Machine-learning estimates, not calculations

| Formula | Symmetry | Case | Functional | Remark | Result |
|---|---|---|---|---|---|
| wurtzite GaN | P63mc | Fe at a site normally held by Ga in the first coordination shell of a single Ni interstitial | ML-estimated HSE06 | shallow levels aren't counted | position of the +2/+1 level above the VBM 0.53 eV |
| HfO2 | Pca21 | nearest-neighbor pair of a chromium atom at an interstitial site and selenium at an oxygen site | estimated HSE06 | shallow levels aren't counted | (+6/+5) level measured from the valence band maximum 0.98 eV |